Neural-network predictions for materials that may not exist

ML-DFT (r2SCAN) predicts that Mn₁₀Zn₂Ga₃Pt₁₅ (P1, #1) has a ρλ product along the best axis of 21 ×10⁻¹⁶ Ω m². ML-DFT (r2SCAN) gives Sr₂CaInGe₂ (Ibam, #72) a ρλ product along the best axis of 36 ×10⁻¹⁶ Ω m². ML-DFT (r2SCAN) gives W3Ru2 (P4/mmm) a ρλ product along the best axis of 7 ×10⁻¹⁶ Ω m². ML-DFT (r2SCAN) predicts that WZnGe (F222, #22) has a ρλ product along the best axis of 17 ×10⁻¹⁶ Ω m². ML-r2SCAN+rVV10 predicts that Fe4CoB2P (I4/mcm) has a ρλ product along the best axis of 11 ×10⁻¹⁶ Ω m². ML-DFT (r2SCAN) predicts that YPt₇Sb₂P₂ (I4/mmm, #139) has a ρλ product along the best axis of 17 ×10⁻¹⁶ Ω m². ML-DFT (r2SCAN) predicts that FeCo₃P₂ (P2₁/m, #11) has a ρλ product along the best axis of 24 ×10⁻¹⁶ Ω m². ML-DFT (r2SCAN) predicts that Zr2Co2Ni (Immm) has a ρλ product along the best axis of 11 ×10⁻¹⁶ Ω m². ML-DFT (r2SCAN) gives TiWO₄ (C2/m, #12) a ρλ product along the best axis of 49 ×10⁻¹⁶ Ω m². ML-DFT (r2SCAN) gives Nb₆Pt₂N (P-3m1, #164) a ρλ product along the best axis of 15 ×10⁻¹⁶ Ω m². ML-DFT (r2SCAN) predicts that ordered MnCoGe₀.₂₅Si₀.₇₅ (Pm, #6) has a ρλ product along the best axis of 18 ×10⁻¹⁶ Ω m². ML-DFT (r2SCAN) gives Ba₄Sn₅Al₂ (P2/m, #10) a ρλ product along the best axis of 30 ×10⁻¹⁶ Ω m².